Machine-learning estimates, not calculations

estimated HSE06 gives an Oᵢ-In_Hf pair in ferroelectric orthorhombic HfO₂ (remark: shallow levels aren't counted) a (+1/−1) transition level above the valence band of 1.21 eV.

ML-predicted HSE06 predicts that a Mnᵢ-Y_Al pair in α-Al₂O₃ has an association energy for (Y_Al-Mnᵢ) (q = +2) formed from Y_Al (q = 0) + Mnᵢ (q = +2) (positive means attraction) of 0.21 eV.

estimated HSE06 gives Sc on Si's site next to Se on C's site in 4H-SiC (space group P63mc) an association energy for Fermi energy at the conduction band edge (positive means attraction) of 0.5 eV.